Neural-network predictions for possibly hypothetical materials (not first-principles results):

crystal, symmetry, system, theory, ΔE_f without atomic relaxation [eV]
Sr4Ir6O19, I23, "Vac_{Sr}^0 center, Sr-rich limit", ML-r2SCAN meta-GGA, 9.0
Co5Ge7, I4mm, "Vac_{Ge}^0 center, Ge-rich limit", ML-r2SCAN meta-GGA, 1.77
Ta6Cd2SeO2, C2/m, "neutral O vacancy, O-rich", ML-r2SCAN meta-GGA, 5.2
GeBi4Te7, P-3m1, "Vac_{Ge}^0 center, Ge-rich limit", ML-r2SCAN+rVV10, 0.64